Output of a DFT surrogate (not calculations)

With an ML model of the study of a defect (r2SCAN, against HSE06's band edges), we obtain for the point defect Hᵢ in Sc₂In(AsO₄)₃ (Imma) (remark: further charges may be stable) a defect formation energy E_f (E_F at midgap, most favorable chemical potentials) of 0.33 eV.